These notes report only estimates from a machine-learned model of what the named methods would give, not calculations or measurements. Some random noise has been added.

With the surrogate HSE06 functional, the pair binding energy (neutral defects, energy cost of separating the pair) for Ba on Sn's site next to H on O's site in rutile SnO2 (P42/mnm) works out to about 2.27 eV.
The surrogate HSE06 functional places the binding energy (positive if they attract) (between neutral defects) for substitutional In complexed with substitutional S in Si at 2.3 eV.
Surrogate HSE06 predicts the interstitial-to-cluster binding energy for the complex formed when a single Ti interstitial joins a vacant site bordered by one Te in substitutional positions in diamond-cubic Ge (Fd-3m) (remark: all defects neutral) to be 2.5 eV.
For the Sn(100)/fluorite-structured CaF2(111) junction incorporating Al at 0.75 monolayer coverage (remark: not checked against measurements), the relaxed work of separation (impurity left on the energetically preferred surface) at the surrogate r2SCAN level of theory is 0.3 J/m^2.
The surrogate HSE06 prediction for the interstitial trapping energy (energy before capture minus energy after, neutral charge states throughout) of a single Ru interstitial trapped by a vacancy whose nearest neighbours include three Mg in diamond cubic Si (Fd-3m) is 2.23 eV.
The surrogate r2SCAN data give the relaxed separation energy per unit area for the In(101)/β-YF3-structured YF3(010) interface with 1.00 ML of Mg (remark: not checked against measurements) as 0.54 J/m^2.
Q: What is the surrogate r2SCAN+rVV10 work of separation for the Au(111)/C40-structured TaSi2(11-21) boundary decorated with Cr at an areal density of 8.7 nm^-2 (remark: this method has passed no lab check, and failed one on pairs that react)? A: 3.3 J/m^2.
Surrogate HSE06 | the Cr_i defect held at the Se3V cluster in diamond-cubic Ge (Fd-3m) (remark: all defects neutral) | stepwise interstitial binding energy | about 1.32 eV
System: the (Se_O–Bi_O) defect complex in alpha-quartz SiO₂; functional: surrogate HSE06; pair binding energy (energy cost of separating the pair) for neutral pair from neutral constituents: -0.1 eV.
For the Al(001)/TiSi2(111) (C54 type) junction incorporating 8.9 F atoms per square nanometre (remark: this method has passed no lab check, and failed one on pairs that react), we find the surrogate r2SCAN+rVV10 relaxed separation energy per unit area to be 0.9 J/m^2.
Next is HfO2(111) (baddeleyite type) covered first with 8.2 atoms/nm² of F and then with Cr(110) (remark: not checked against measurements), where surrogate r2SCAN puts the impurity-modified work of separation at 1.2 J/m^2.
Result for the Pt_i defect where ZrGe meets Si(111) (remark: an idealized interface), surrogate r2SCAN level, minimum segregation energy (interface minus semiconductor interior, at the most favourable site): -2.1 eV.
For the work of separation for the Ni(001)/HfO2(001) (baddeleyite type) interface after the addition of an amount of Zr equivalent to 0.44 ML (remark: this method failed a lab check: a work of adhesion's change between two substrates), the surrogate r2SCAN+rVV10 value is about 3.09 J/m^2.
What does surrogate HSE06 give for the E_bind for neutral defects (positive = bound) of the complex formed by a sulfur interstitial defect and substitutional arsenic on the yttrium site in cubic Y2O3? 4.4 eV.
Question: For α-Ge containing interstitial Cu attached to a vacant site bordered by four As in substitutional positions, what is the capture energy (drop in energy on adding one neutral interstitial to the neutral cluster) in surrogate HSE06? Answer: 2.78 eV.
